{"formula": "Na2MgPbO4", "sg": "C2/m", "xc": "ML-r²SCAN shifted to the HSE06 gap", "Abbe number": 16}
{"formula": "LaIBrF", "sg": "P1", "xc": "ML-r²SCAN+rVV10 shifted to the HSE06 gap", "Abbe number": 25}
{"formula": "(C2H5N4)(NO3)", "sg": "No. 9", "xc": "ML-r²SCAN+rVV10 shifted to the HSE06 gap", "Abbe number": 38}
{"formula": "thorium hafnium iron hydride (ThHfFe2H6)", "sg": "No. 166", "xc": "ML-r²SCAN shifted to the HSE06 gap", "Abbe number": 7}
{"formula": "CrO2F2", "sg": "P21/c", "xc": "ML-r²SCAN+rVV10 shifted to the HSE06 gap", "Abbe number": 19}
{"formula": "sodium cobalt aluminum oxide (Na2Co2Al12O21)", "sg": "No. 15", "xc": "ML-r²SCAN+U shifted to the HSE06 gap", "Abbe number": 66}
{"formula": "rubidium silver cadmium selenide (RbAgCdSe2)", "sg": "No. 67", "xc": "ML-r²SCAN+rVV10 shifted to the HSE06 gap", "Abbe number": 11}
{"formula": "RaCr(BO3)F2", "sg": "No. 176", "xc": "ML-r²SCAN shifted to the HSE06 gap", "Abbe number": 59}
{"formula": "RhF4", "sg": "Cmmm", "xc": "ML-r²SCAN shifted to the HSE06 gap with spin–orbit coupling", "Abbe number": 9}
{"formula": "rubidium gallium hydride (RbGaH4)", "sg": "No. 15", "xc": "ML-r²SCAN shifted to the HSE06 gap", "Abbe number": 33}
{"formula": "LiBaH3", "sg": "Pm-3m", "xc": "ML-r²SCAN shifted to the HSE06 gap", "Abbe number": 17}
{"formula": "K3ScTa2O8", "sg": "P-3m1", "xc": "ML-r²SCAN shifted to the HSE06 gap", "Abbe number": 42}